Approximate values from a learned model for possibly hypothetical materials (not first-principles results).

ML-HSE06 run on triclinic Sr3Al3N5 (P-1) finished: estimated bandgap energy = 3.30 eV
ML-HSE06 run on tetragonal Sc2TiMoO8 (I-4) finished: estimated bandgap energy = 3.60 eV
ML-r²SCAN run on monoclinic Cs4Rb9Ti2Sn3Te15 (C2/m) finished: ion-clamped dielectric constant (r²SCAN) = 4.79
ML-r2SCAN+rVV10 run on monoclinic Al2O3(100)/BaSe(100) junction (remark: this method failed a lab check) finished: separation work = 0.44 J/m2
ML-r²SCAN run on hexagonal Ba3Se2O9 (P6_3/mmc), (10-10) surface finished: ionization potential = 5.20 eV
ML-r2SCAN+rVV10 run on triclinic RbLa8Zn2In4Au3 (P1) finished: formation energy per atom = -0.58 eV atom⁻¹
ML-r2SCAN+rVV10 run on Ge0.74Te0.07Se0.09S0.1 glass (remark: a learned potential made the glass) finished: Young's modulus = 56 GPa
ML-r²SCAN run on cubic Mn (P4_132), Ti as a dilute alloying solute finished: impurity solution energy relative to its pure element = -0.20 eV
ML-r²SCAN run on monoclinic ThTi4N (C2/c) finished: incompressibility = 114 GPa
ML-r2SCAN+rVV10 run on monolayer ZrS2/Ag(100) finished: rigid work of separation = 0.88 J/m2
ML-r²SCAN run on triclinic Sr4Ce2SnPdO12 (P-1) finished: optical dielectric constant = 5.31
ML-r²SCAN run on triclinic Zr7O13 (P-1) finished: formation energy per atom = -3.63 eV atom⁻¹